# Machine-learning estimates for real and hypothetical materials (not first-principles results)

When Ta3Ti5AlW3 (Immm) is calculated with ML-DFT-r2SCAN, the Debye velocity is 2.63 km/s.
When RhCr4Te8 (P-1) is calculated with ML-DFT-r2SCAN, the Debye velocity is 2.21 km/s.
We ran ML-DFT-r2SCAN on PtCu3Au (C2/c) and found that its Debye velocity is 2.11 km/s.
We ran ML-DFT-r2SCAN on Ba4Au3Zn (Pmm2) and found that its Debye velocity is 1.35 km/s.